# Output of a DFT surrogate for real and hypothetical materials (not first-principles results)

ML-r2SCAN+rVV10 run on Cl4CsI (space group No. 15) finished: estimated VBM–CBM gap = 2.66 eV
ML-r²SCAN run on CuPV3(150) surface (space group No. 63) finished: workfunction = 4.17 eV